Calculated results with some random noise added

{"formula": "GaAs", "sg": "F-43m", "case": "interstitial Zr atoms, q = +2, zinc-blende, unpaired electrons: 2", "xc": "approximate HSE06", "remark": "The search reached its limit of time before it had tried every likely hop, so a lower path is likelier than usual; If the spin changes on the way, to 0 unpaired electrons, the barrier in r2SCAN could be as low as 1.20 eV; If the spin changes on the way, to 0 unpaired electrons, the barrier in HSE06 could be as low as 1.32 eV", "migration energy (in all three dimensions) [eV]": 2.12}
{"formula": "InGaAs2", "sg": "P-4m2", "case": "migration of interstitial Pt, ordered zinc-blende, charge 0", "xc": "approximate HSE06", "hopping barrier for long-range diffusion (in all three dimensions) [eV]": 0.95}
{"formula": "silicon", "case": "Mo interstitial, q = 0", "xc": "approximate HSE06", "remark": "At the highest saddle the closed shell isn't the lowest electronic state; If the spin changes on the way, to 2 unpaired electrons, the barrier in r2SCAN could be as low as 2.26 eV; If the spin changes on the way, to 2 unpaired electrons, the barrier in HSE06 could be as low as 2.20 eV; If the spin changes on the way, to 4 unpaired electrons, the barrier in r2SCAN in the smaller cell could be as low as 2.32 eV", "migration energy (in all three dimensions) [eV]": 2}
{"formula": "Nb", "sg": "Im-3m", "case": "Co substituting Nb and migrating via a Nb vacancy, bcc", "xc": "approximate r2SCAN", "activation energy for migration (in all three dimensions) [eV]": 1.3}
{"formula": "Al2O3", "case": "+2 state of the interstitial Mg atom, θ-phase", "xc": "approximate r2SCAN", "migration barrier (along [0 1 0]) [eV]": 0.16}
{"formula": "Cu2O", "sg": "Pn-3m", "case": "interstitial nitrogen diffusion, cuprite, charge -1", "xc": "approximate r2SCAN", "remark": "At the lowest form the closed shell isn't the lowest electronic state; In HSE06 the form with 2 unpaired electrons is 0.26 eV lower, and its own barrier is 1.32 eV", "hopping barrier for long-range diffusion (in all three dimensions) [eV]": 1.35}
{"formula": "bixbyite Sc2O3", "case": "B_Sc with a neighbouring V_Sc, q = -3", "xc": "approximate HSE06", "kinetic barrier to long-range diffusion (in all three dimensions) [eV]": 3.1}
{"formula": "TiO2", "sg": "I41/amd", "case": "interstitial S carrying total charge +2, anatase", "xc": "approximate r2SCAN", "rate-limiting migration barrier (in all three dimensions) [eV]": 0.99}
{"formula": "Y3Al5O12", "sg": "Ia-3d", "case": "interstitial K diffusion, garnet, charge +1", "xc": "approximate HSE06", "remark": "1 of the search's elastic bands or relaxations gave no result, which could hide a lower path", "migration barrier (in all three dimensions) [eV]": 1.53}
{"formula": "HfO2", "sg": "Pca21", "case": "Ti on interstitial sites, q = +2, polar orthorhombic, unpaired electrons: 2", "xc": "approximate HSE06", "remark": "r2SCAN's barrier changed by +0.40 eV from the smaller supercell to the larger, so it may not be converged in the cell's size; If the spin changes on the way, to 0 unpaired electrons, the barrier in r2SCAN could be as low as 2.57 eV", "hopping barrier for long-range diffusion (along [0 0 1]) [eV]": 2.52}
{"formula": "Ge", "case": "H interstitial, q = -1, diamond-cubic", "xc": "approximate r2SCAN", "activation energy for migration (in all three dimensions) [eV]": 0.22}
{"formula": "Ga2O3", "case": "S(O) diffusing via V(O) [0], β-phase", "xc": "approximate HSE06", "migration energy (along [0 1 0]) [eV]": 3.69}
{"formula": "YOF", "sg": "R-3m", "case": "Ga_Y–V_Y pair, q = -3, rhombohedral", "xc": "approximate r2SCAN", "rate-limiting migration barrier (within the (0 0 1) plane) [eV]": 3.05}
{"formula": "InP", "sg": "F-43m", "case": "+2 state of mobile interstitial Hf, zinc-blende", "xc": "approximate r2SCAN", "migration enthalpy (in all three dimensions) [eV]": 1.07}
{"formula": "YF3", "case": "interstitially diffusing Zn with charge +2, orthorhombic", "xc": "approximate HSE06", "migration barrier (along [0 1 0]) [eV]": 1.16}
{"formula": "Ti", "case": "C interstitial, hcp", "xc": "approximate r2SCAN", "long-range migration barrier (within the (0 0 1) plane) [eV]": 1.96}
{"formula": "hexagonal La2O3", "case": "K atom at an interstitial site, q = +1", "xc": "approximate HSE06", "energy barrier for diffusion (excluding formation) (within the (0 0 1) plane) [eV]": 1}
{"formula": "ZnTe", "sg": "F-43m", "case": "interstitial Cl [+1], zinc-blende", "xc": "approximate r2SCAN", "remark": "The final single points moved r2SCAN's barrier by -0.15 eV, so it depends on the k-points, or on which electronic state a run finds", "diffusion barrier (in all three dimensions) [eV]": 0.78}
{"formula": "AlN", "sg": "P63mc", "case": "Cl migration by the interstitial mechanism, wurtzite, charge +1", "xc": "approximate r2SCAN", "migration barrier (in all three dimensions) [eV]": 1.08}
{"formula": "SnO2", "case": "Sc(Sn) diffusing via V(Sn) [-5], rutile", "xc": "approximate HSE06", "remark": "r2SCAN's barrier changed by -0.33 eV from the smaller supercell to the larger, so it may not be converged in the cell's size; The guest and the vacancy have formal charges of one sign, so they may repel, and be kept together only by the definition", "migration barrier (in all three dimensions) [eV]": 2.13}
{"formula": "BN", "sg": "P63/mmc", "case": "interstitial Al, q = +1, hexagonal", "xc": "approximate r2SCAN", "diffusion barrier (within the (0 0 1) plane) [eV]": 0.74}
{"formula": "BeO", "case": "diffusing F interstitials in charge state +1, wurtzite", "xc": "approximate r2SCAN", "remark": "At the highest saddle the closed shell isn't the lowest electronic state", "rate-limiting migration barrier (in all three dimensions) [eV]": 2.35}
{"formula": "GeO2", "sg": "P3121", "case": "+3 state of La_i, α-quartz", "xc": "approximate r2SCAN", "kinetic barrier to long-range diffusion (along [0 0 1]) [eV]": 0.39}
{"formula": "hafnon, HfSiO4", "case": "C substituting O and migrating via a O vacancy in charge state 0", "xc": "approximate r2SCAN", "remark": "In r2SCAN a form with the empty site further from the guest, or the host further rearranged, lies up to 0.8 eV below the lowest compact form", "kinetic barrier to long-range diffusion (along [1 0 0]) [eV]": 1.81}
{"formula": "Ta", "sg": "Im-3m", "case": "Au hopping via vacancies, bcc, on Ta's site, paired with a vacancy of Ta", "xc": "approximate r2SCAN", "migration energy (in all three dimensions) [eV]": 1.4}
{"formula": "ZnS", "case": "Ni_Zn–V_Zn pair with charge -2, zinc-blende, unpaired electrons: 2", "xc": "approximate r2SCAN", "kinetic barrier to long-range diffusion (in all three dimensions) [eV]": 1.23}
{"formula": "TiSi2", "case": "diffusing He interstitials, C54", "xc": "approximate r2SCAN", "kinetic barrier to long-range diffusion (in all three dimensions) [eV]": 0.29}
{"formula": "4H-SiC", "case": "vacancy-mediated As_Si (V_Si partner), q = -2, unpaired electrons: 1", "xc": "approximate r2SCAN", "hopping barrier for long-range diffusion (within the (0 0 1) plane) [eV]": 2.87}
{"formula": "zinc-blende GaSb", "case": "interstitial Ar atoms carrying total charge 0", "xc": "approximate r2SCAN", "hopping barrier for long-range diffusion (in all three dimensions) [eV]": 1.71}
{"formula": "SnO", "case": "Ta interstitial with charge +3, tetragonal", "xc": "approximate r2SCAN", "remark": "r2SCAN's barrier changed by +0.70 eV from the smaller supercell to the larger, so it may not be converged in the cell's size", "activation energy for migration (within the (0 0 1) plane) [eV]": 2.56}
{"formula": "ZnSe", "sg": "F-43m", "case": "migration of interstitial tungsten, zinc-blende, charge +3, unpaired electrons: 3", "xc": "approximate r2SCAN", "activation energy for migration (in all three dimensions) [eV]": 1.41}
{"formula": "C", "sg": "Fd-3m", "case": "interstitially diffusing Ru [0], diamond-cubic, unpaired electrons: 2", "xc": "approximate r2SCAN", "remark": "If the spin changes on the way, to 0 unpaired electrons, the barrier in r2SCAN could be as low as 4.01 eV; If the spin changes on the way, to 0 unpaired electrons, the barrier in HSE06 could be as low as 3.85 eV", "migration barrier (in all three dimensions) [eV]": 3.91}